Crystal  Space group  System  Theory  Remark  Result
Cs2CaBr2F2  I4/mmm  -  ML-r²SCAN+rVV10  -  hole mass 3 m_e
1L phosphorene on a Zr(0001) electrode  -  -  ML-r²SCAN+rVV10 with HSE06 band edges  this method failed a lab check  electron barrier 0.8 eV
amorphous Hf47Si21Al18Lu14 oxide  -  -  ML-r²SCAN+rVV10  a learned potential made the glass  formation energy -3.5 eV/atom
amorphous Ta64La20Hf16 oxide  -  -  ML-r²SCAN  a learned potential made the glass  static dielectric constant 20
nickel aluminum antimonide (Ni4AlSb)  C2/m  (110) surface  ML-r²SCAN  -  adsorption energy of O by r2SCAN -0.2 eV
Ru(0001) in contact with anatase-type TiO2(001)  -  -  ML-r²SCAN+rVV10 with HSE06 band edges  -  electron barrier 0.4 eV
SnO2(101)/1T'-MoTe2(001)  -  -  ML-r²SCAN+rVV10  this method failed a lab check  work of separation 0.5 J/m²
BaCaV2O7  Pc  -  ML-r²SCAN  -  electronic permittivity by r2SCAN 3.4
SrMnP2O7  P-1  (001) surface, from the bulk band edges  ML-r²SCAN+U  -  ionization potential 6.2 eV
In0.5Al0.0625Ga0.4375As/Mg0.9375Zn0.0625Se interface grown on In0.875Al0.125As(001)  -  -  ML-HSE06 with spin–orbit coupling  this method failed a lab check  electron barrier from the first layer into the second 1.0 eV
potassium titanium iodide (K2TiI6)  Fm-3m  -  ML-r²SCAN+rVV10  -  hole mass 0.8 m_e
Ti2V15Mo12Au intermetallic  R3  Au–V antisite pair, charge: 0  ML-r²SCAN  -  energy to exchange two nearby atoms 0.2 eV
yttrium magnesium zinc telluride (Y2MgZnTe5)  Cmc21  vacant Zn site (Va_Zn)  ML-DD-RSH-CAM  further charges may be stable  transition level above valence band (0/-1) 0.2 eV
AlP0.5As0.5/In0.5Al0.5As0.75Sb0.25 interface grown on InP(001)  -  -  ML-HSE06 with spin–orbit coupling  this method failed a lab check  electron barrier from the first layer into the second 0.2 eV
TaW8Pt  I4/mmm  -  ML-r²SCAN  -  formation energy -0.1 eV/atom
ordered BaSmGa0.75Al0.25O4  P4mm  -  ML-HSE06  4f levels left out  predicted band gap 3.7 eV
Li2HfPt2Ag intermetallic  P4/mmm  -  ML-r²SCAN  -  resistivity at 300 K 9 μΩ cm
rubidium copper uranium selenide (Rb2Cu2USe4)  C2/m  -  ML-r²SCAN  -  mean lattice thermal conductivity with one isotope of each element at 300 K by the Boltzmann equation in r2SCAN 1.2 W/(m K)
Bi7Fe3Si3O21  Cm  -  ML-r²SCAN+U  -  formation energy -1.9 eV/atom
CsGd4Tl3Fe4O12  P-1  -  ML-r²SCAN+rVV10  -  formation energy -2.2 eV/atom
radium gold phosphide (Ra2AuP)  Fm-3m  -  ML-r²SCAN  -  shear modulus 21 GPa
zirconium magnesium telluride (Zr3MgTe)  Pm-3m  (110) surface  ML-r²SCAN  -  work function 3.5 eV
amorphous Se43In25Sb20Ge12  -  -  ML-r²SCAN+rVV10  a learned potential made the glass  density 5.6 g/cm³
BP  P63mc  P self-interstitial (P_i)  ML-DD-RSH-CAM  further charges may be stable  transition level above valence band (+1/0) 0.6 eV